Estimates, from a fitted model

For each compound: ML-estimated energy of formation [eV per atom]; ML-estimated volume per atom V₀ [Å³ per atom]; ML-estimated linear thermal expansivity [10⁻⁶ K⁻¹]; ML-estimated Vickers hardness [GPa]
CaSi3 is -0.29 18.84 13.3 6.1
NdCoCd5 (P4/mmm) is -0.18 21.2 17.7 2.27
Nd2Br5 is -2.15 31.2 24.4 1.17
YAgF4 is -3.32 13.87 17.4 2.03
Sr2W6S11 is -1.03 19.55 11.1 5.0
La3FeO is -1.20 24.7 11.1 2.91
Na2AlF5 is -3.53 12.17 23.1 1.77
SrFe2(VO4)2 is -2.37 12.89 8.3 6.3
HfS0.7Te1.3 is -1.25 27.3 12.7 1.66
Be2Si is -0.08 11.67 7.5 13.0
Al2Lu3 is -0.44 24.0 12.8 4.56
RbClF2O2 is -1.09 18.21 51.8 0.60
CaH4Br2O2 (Pbcn) is -1.51 15.57 26.5 0.89
BeP is -0.44 12.98 8.2 8.6
Lu2SiSn2O9 is -2.92 11.86 6.9 11.3
FeAlNi2 is -0.34 11.94 13.0 2.52